{"compound": "Mg5CrRh6", "space_group": "Immm", "method": "ML-r2SCAN", "cohesion energy [eV per atom]": 4.14}
{"compound": "CaNiHgMoO6", "space_group": "R3, rhombohedral", "method": "ML-r2SCAN", "cohesion energy [eV per atom]": 4.83}
{"compound": "Sr8Pd2Rh", "space_group": "C2/m", "method": "ML-r2SCAN", "cohesion energy [eV per atom]": 2.85}
{"compound": "Sn8Te3P8S9", "space_group": "R-3m, rhombohedral", "method": "ML-r²SCAN+rVV10", "cohesion energy [eV per atom]": 3.48}
{"compound": "Ru2TlB3", "space_group": "P-6m2", "method": "ML-r2SCAN", "cohesion energy [eV per atom]": 5.63}
{"compound": "AgPdSn", "space_group": "P6_3/mmc, hexagonal", "method": "ML-r2SCAN", "cohesion energy [eV per atom]": 3.65}
{"compound": "La2Zn", "space_group": "Ibam, orthorhombic", "method": "ML-r2SCAN", "cohesion energy [eV per atom]": 3.30}
{"compound": "Si38H32P2", "space_group": "C2", "method": "ML-r²SCAN+rVV10", "cohesion energy [eV per atom]": 3.66}
{"compound": "La4Ta3TcPt8", "space_group": "Pmmm, orthorhombic", "method": "ML-r2SCAN", "cohesion energy [eV per atom]": 6.55}
{"compound": "lanthanum oxycarbonate", "space_group": "Ama2, orthorhombic", "method": "ML-r2SCAN", "cohesion energy [eV per atom]": 6.75}
{"compound": "Ca2Ru3Au4", "space_group": "Fmmm, orthorhombic", "method": "ML-r2SCAN", "cohesion energy [eV per atom]": 4.34}
{"compound": "ScHfPt6", "space_group": "P4/mmm", "method": "ML-r2SCAN", "cohesion energy [eV per atom]": 6.74}
{"compound": "Mo3Ge2Si4", "space_group": "Immm, orthorhombic", "method": "ML-r2SCAN", "cohesion energy [eV per atom]": 5.12}
{"compound": "Nb3OI4Br3", "space_group": "P3m1, trigonal", "method": "ML-r²SCAN+rVV10", "cohesion energy [eV per atom]": 4.16}
{"compound": "U2BC", "space_group": "P3m1", "method": "ML-r2SCAN", "cohesion energy [eV per atom]": 6.62}
{"compound": "Sc6PtGa2", "space_group": "P-62m, hexagonal", "method": "ML-r2SCAN", "cohesion energy [eV per atom]": 4.63}